Output of a DFT surrogate for materials that may not exist.

(010)-oriented triclinic Pb₁₅WS₄₈ surface (space group P1, triclinic), from the bulk band edges by ML-r²SCAN+rVV10 -> ionization energy 5.00 eV
(101̄)-oriented monoclinic calcium metasilicate surface (space group C2/c, monoclinic), from the bulk band edges by ML-HSE06 -> ionization energy 8.54 eV
SrNbVO6 (space group C2), (20-1) surface, from the bulk band edges by ML-HSE06 -> ionization energy 8.63 eV
(010)-oriented orthorhombic La₄As₂O₃S₆ surface (space group Iba2, orthorhombic), from the bulk band edges by ML-HSE06 -> ionization energy 5.95 eV
(022̄1)-oriented rhombohedral Li₄Tl₇SbI₅Cl₁₃ surface (space group R3, rhombohedral), from the bulk band edges by ML-r²SCAN+rVV10 -> ionization energy 6.41 eV
(110)-oriented monoclinic silicon disulfide surface (space group P2₁/c, monoclinic), from the bulk band edges by ML-HSE06 -> ionization energy 7.52 eV
(100)-oriented monoclinic Ga₂Ge₂O₇ surface (space group P2₁/c, monoclinic), from the bulk band edges by ML-r2SCAN -> ionization energy 9.01 eV
(110)-oriented monoclinic RbInGe₂O₆ surface (space group C2/c, monoclinic), from the bulk band edges by ML-HSE06 -> ionization energy 7.80 eV
(001)-oriented triclinic Fe₃Ga₂Si₃ surface (space group P1̄, triclinic), from the bulk band edges by ML-HSE06 -> ionization energy 4.40 eV
TeAs2O4 (space group P42/mbc), (111) surface, from the bulk band edges by ML-HSE06 -> ionization energy 6.03 eV
(001)-oriented monoclinic BaBi₂Br₈ surface (space group C2/m, monoclinic), from the bulk band edges by ML-r2SCAN -> ionization energy 7.08 eV
(011)-oriented monoclinic SbAsO₄ surface (space group P2₁/m, monoclinic), from the bulk band edges by ML-HSE06 -> ionization energy 7.18 eV
(123̄2)-oriented rhombohedral RbGaF₄ surface (space group R3m, rhombohedral), from the bulk band edges by ML-HSE06 -> ionization energy 10.55 eV
(100)-oriented orthorhombic strontium chlorate surface (space group Fdd2, orthorhombic), from the bulk band edges by ML-r2SCAN -> ionization energy 7.91 eV
(201)-oriented cubic Ag₃Au(SO₄)Te surface (space group P2₁3, cubic), from the bulk band edges by ML-HSE06 -> ionization energy 6.46 eV
(112̄0)-oriented rhombohedral BaMg₂(SbO₄)₂ surface (space group R3̄, rhombohedral), from the bulk band edges by ML-HSE06 -> ionization energy 8.64 eV